Estimates for ideal, clean interfaces

Q: What does estimated r²SCAN+rVV10 give for P-3m1 Sb2Te(0001) on Pnna BiNbO4(010) (remark: this method failed a lab check: work of separation)?
A: The ideal work of separation (W<sub>sep</sub>) is 0.24 J/m².

Q: What does estimated r²SCAN+rVV10 give for SrN<sub>6</sub>(001) [Fddd] with a TiRu(110) [Pm-3m] overlayer (remark: this method failed a lab check: work of separation)?
A: The ideal work of separation (W<sub>sep</sub>) is 1.9 J/m².

Task: estimate the estimated r²SCAN+rVV10 result for the MoB(112) (α-MoB structure)–Cr(110) interface (remark: this method has passed no lab check, and failed one on pairs that react).
Answer: separation work 4.36 J/m²

Q: What does estimated r²SCAN+rVV10 give for ThNi<sub>2</sub>(0001) [P6/mmm] with a Ca(111) [Fm-3m] overlayer?
A: The ideal work of separation (W<sub>sep</sub>) is 3.07 J/m².

Q: What does estimated r²SCAN+rVV10 give for YGe<sub>3</sub>(001) [Cmcm] with a Zn(0001) [P6<sub>3</sub>/mmc] overlayer?
A: The ideal work of separation (W<sub>sep</sub>) is 1.32 J/m².

Q: What does estimated r²SCAN+rVV10 give for Nb<sub>2</sub>C(100) [Pnma] with a TiN(100) [Fm-3m] overlayer?
A: The ideal work of separation (W<sub>sep</sub>) is 3.02 J/m².

Task: estimate the estimated r²SCAN+rVV10 result for LuPd(100) [Pm-3m] with a FeSn(10-10) [P6/mmm] overlayer.
Answer: ideal work of separation (W<sub>sep</sub>) 2.96 J/m²

Q: What does estimated r²SCAN+rVV10 give for Ca<sub>2</sub>PI(10-14) [R-3m] with a NaLuS<sub>2</sub>(0001) [R-3m] overlayer?
A: The ideal work of separation (W<sub>sep</sub>) is 0.55 J/m².

Task: estimate the estimated r²SCAN+rVV10 result for HfSi(001) [Pnma] with a Ni<sub>2</sub>Si(100) [Pnma] overlayer.
Answer: ideal work of separation (W<sub>sep</sub>) 4.2 J/m²

Task: estimate the estimated r²SCAN+rVV10 result for the BaO(001) (rock salt structure)–Pd(001) interface (remark: this method failed a lab check: a work of adhesion's change between two substrates).
Answer: separation work 1.23 J/m²

Task: estimate the estimated r²SCAN+rVV10 result for the Al<sub>2</sub>SiO<sub>5</sub>(001) (andalusite structure)–Hf(0001) interface (remark: this method failed a lab check: a work of adhesion's change between two substrates).
Answer: separation work 2.04 J/m²

Task: estimate the estimated r²SCAN+rVV10 result for F-43m InSb(111)A on P-3m1 PtS2(0001).
Answer: ideal work of separation (W<sub>sep</sub>) 0.39 J/m²

Task: estimate the estimated r²SCAN+rVV10 result for Cs<sub>2</sub>TeBr<sub>6</sub>(111) [Fm-3m] with a GaAs(111)A [F-43m] overlayer.
Answer: ideal work of separation (W<sub>sep</sub>) 0.4 J/m²

Task: estimate the estimated r²SCAN+rVV10 result for Co<sub>2</sub>Al<sub>9</sub>(101) [P2<sub>1</sub>/c] with a Bi(0001) [R-3m] overlayer.
Answer: ideal work of separation (W<sub>sep</sub>) 1.19 J/m²

Q: What does estimated r²SCAN+rVV10 give for CdSe(10-10) [P6<sub>3</sub>mc] with a Be(10-11) [P6<sub>3</sub>/mmc] overlayer (remark: this method failed a lab check: work of separation)?
A: The ideal work of separation (W<sub>sep</sub>) is 0.87 J/m².

Task: estimate the estimated r²SCAN+rVV10 result for Pm-3m ScPt(110) on Fm-3m CsF(100) (remark: this method failed a lab check: work of separation).
Answer: ideal work of separation (W<sub>sep</sub>) 0.71 J/m²